Calculated results with some random noise added

crystal & space group & system & method & remark & result \\
\hline
monoclinic HfO$_{2}$ & - & Sc-Cu pair (Sc$_\text{Hf}$–Cu$_\text{i}$) & approximate HSE06 hybrid DFT & - & charge-state transition level (+1/0) referenced to the VBM 2.96 eV \\
cubic BN & - & Mg-S pair (Mg$_\text{B}$–S$_\text{N}$) & approximate HSE06 hybrid DFT & - & association energy (energy cost of separating the pair) for (Mg$_\text{B}$–S$_\text{N}$) (q = 0) from Mg$_\text{B}$ (q = -1) + S$_\text{N}$ (q = +1) 0.32 eV \\
4H-SiC & - & vacancy-H pair (V$_\text{C}$–H$_\text{i}$) & approximate HSE06 hybrid DFT & - & charge-state transition level (0/-1) referenced to the VBM 2.49 eV \\
As1 Ga1 & - & Be-Se pair (Be$_\text{Ga}$–Se$_\text{As}$) & approximate HSE06 hybrid DFT & - & association energy (energy cost of separating the pair) for E$_{F}$ at the CBM 0.54 eV \\
InGaZnO4 & P2/m & N migration by the interstitial mechanism, ordered crystalline, charge +3 & approximate r2SCAN meta-GGA & - & barrier to migration in the [0 1 0] direction 0.54 eV \\
alpha-Al$_{2}$O$_{3}$ & R$\bar{3}$c & H-O pair (H$_\text{i}$–O$_\text{i}$) & approximate HSE06 hybrid DFT & - & association energy (energy cost of separating the pair) for (H$_\text{i}$–O$_\text{i}$) (q = +2) from H$_\text{i}$ (q = +1) + O$_\text{i}$ (q = +1) -0.54 eV \\
baddeleyite (ZrO$_{2}$) & - & Ca-N pair (Ca$_\text{Zr}$–N$_\text{O}$) & approximate HSE06 hybrid DFT & the host may rearrange around N_O(+3) & association energy (energy cost of separating the pair) for (Ca$_\text{Zr}$–N$_\text{O}$) (q = +1) from Ca$_\text{Zr}$ (q = -2) + N$_\text{O}$ (q = +3) 2.13 eV \\
In1 P1 & - & C-Si pair (C$_\text{P}$–Si$_\text{In}$) & approximate HSE06 hybrid DFT & - & association energy (energy cost of separating the pair) for (C$_\text{P}$–Si$_\text{In}$) (q = 0) from C$_\text{P}$ (q = -1) + Si$_\text{In}$ (q = +1) 0.57 eV \\
alpha-quartz SiO$_{2}$ & - & Hf-Sn pair (Hf$_\text{Si}$–Sn$_\text{Si}$) & approximate HSE06 hybrid DFT & the host may rearrange around Hf_Si–Sn_Si(-1) & association energy (energy cost of separating the pair) for E$_{F}$ at the CBM 0.37 eV \\
β-Ga$_{2}$O$_{3}$ & C2/m & Hf-Ti pair (Hf$_\text{Ga}$–Ti$_\text{Ga}$) & approximate HSE06 hybrid DFT & - & association energy (energy cost of separating the pair) for neutral defects 0.29 eV \\
Hf1 O4 Zr1 & Pc & F-Si pair (F$_\text{O}$–Si$_\text{Hf}$), compositionally ordered alloy & approximate HSE06 hybrid DFT & some electrons of F_O–Si_Hf(-2) may be the host's own; some electrons of Si_Hf(-2) may be the host's own & association energy (energy cost of separating the pair) for (F$_\text{O}$–Si$_\text{Hf}$) (q = -2) from F$_\text{O}$ (q = 0) + Si$_\text{Hf}$ (q = -2) 0.75 eV \\